The numbers that follow are not calculations or measurements: all are machine-learned estimates of what the specified method would give. Some random noise has been added.

This section concerns a layer of Ag(111) on a substrate of Si2N2O(010) with oxygen impurities at 1.0e15 cm⁻² sandwiched between them (remark: this method failed its lab check), whose impurity-modified work of separation in ML-r2SCAN+rVV10 is 1.98 J/m².
Evaluating the work of adhesion (energy per area to part the interface into relaxed surfaces, leaving the impurity where the energy is lower) for Ir(001) deposited over 1.10 ML of chlorine on Y2O3(110) (remark: not checked against measurements) with ML-DFT (r2SCAN) gives 0.7 J/m².
We report the ML-r2SCAN+rVV10 film-substrate work of separation (including relaxation, with the impurity remaining on the surface where it is more stable) for a layer of Cr(110) on a substrate of LiTaO3(10-10) with 5.0 atoms/nm² of fluorine sandwiched between them (remark: this method failed a lab check: a work of adhesion's change between two substrates) as 1.1 J/m².
The table lists the ML-hybrid DFT (HSE06) binding energy (positive if they attract) (between neutral defects) for an As vacancy next to Ru in an interstitial position (V_As–Ru_i) in zinc-blende aluminium arsenide (F-43m) as about 2.87 eV.
As for the Ba(110)/Ni2Si(100) interface after the addition of 1.17 ML of oxygen (remark: this method has passed no lab check, and failed one on pairs that react), the relaxed separation energy per unit area with ML-r2SCAN+rVV10 comes out at 0.8 J/m².
At the ML-r2SCAN+rVV10 level, the work of separation (relaxed, with the impurity staying on whichever surface gives the lower energy) for the Au(111)/SrMoO4(001) junction incorporating an amount of fluorine equivalent to 0.73 ML (remark: this method failed a lab check: a work of adhesion's change between two substrates) is about 1.05 J/m².
Note that the ML-hybrid DFT (HSE06) association energy (neutral defects, isolated defects minus complex) for a substitutional Sb impurity at the Zn site adjacent to a substitutional Re impurity at the Zn site in B4 ZnO is 1.46 eV.
Here the binding energy (positive if they attract) (between neutral defects) for an O–Te defect pair (O(i)–Te(O)) in hexagonal lanthanum oxide (P-3m1, trigonal) is given by ML-hybrid DFT (HSE06) as -0.45 eV.
Our ML-hybrid DFT (HSE06) estimate of the interstitial binding energy (relative to the existing neutral cluster and a distant neutral interstitial, positive if bound) for the fluorine interstitial held at a dopant-vacancy complex of composition Mg4V in silicon is 4.57 eV.
The bulk-to-interface transfer energy (dopant energy at the best interface site minus that in the semiconductor) for the nitrogen-on-Si substitution placed at the Ho2Si2O7-on-Si(001) interface (remark: an idealized interface; a learned potential made the glass), according to ML-DFT (r2SCAN), is -2.1 eV.
ML-DFT (r2SCAN) | Rh2Sb on Si(110) with carbon on the Si sublattice at the interface (remark: an idealized interface) | bulk-to-interface transfer energy (dopant energy at the best interface site minus that in the semiconductor) | -0.26 eV
